BiOCl(001) (P4/nmm) deposited on Sr$_{2}$B$_{2}$O$_{5}$(101) (P2$_{1}$/c) by ML-r2SCAN+rVV10 (remark: this method failed a lab check) => interfacial work of separation 0.30 J/m²